crystal & symmetry & method & predicted E$_g$ [eV] \\
\hline
CaMg5InGa & P-6 & ML-r2SCAN meta-GGA & 0.00 \\